- orthorhombic Pd3Au5 intermetallic (Cmmm): ML-DFT-r2SCAN modulus of elasticity in shear 35.2 GPa